Estimated by a model fitted to DFT

Pa-3 PdSb2(111) on R3m ZrCl2(0001) by surrogate r2SCAN+rVV10 (remark: this method failed a lab check: work of separation) -> work of separation 0.3 J/m²